Machine-learning estimates, not calculations

{"formula": "zinc-blende ZnTe", "case": "-2 state of S(i)", "xc": "ML-predicted HSE06", "migration enthalpy [eV]": 1.28}
{"formula": "zinc-blende ZnSe", "sg": "F-43m", "case": "nearest-neighbour pair of the Sc-on-Zn substitution and the As-on-Zn substitution", "xc": "surrogate HSE06", "remark": "shallow levels aren't counted", "transition level above valence band (+2/+1) [eV]": 1.3}
{"formula": "bulk hexagonal BN", "case": "B in place of one N atom paired with an I atom occupying a N site", "xc": "ML-estimated HSE06", "remark": "shallow levels aren't counted", "0/-1 thermodynamic level (from VBM) [eV]": 4.86}
{"formula": "zinc-blende GaP", "case": "first-neighbour pair formed by a vacancy left by a missing P atom and the In_Ga substitutional defect", "xc": "ML-HSE06", "defect-pair binding energy for In_Ga(0) + v_P(-2) → In_Ga–v_P(-2) [eV]": 0.73}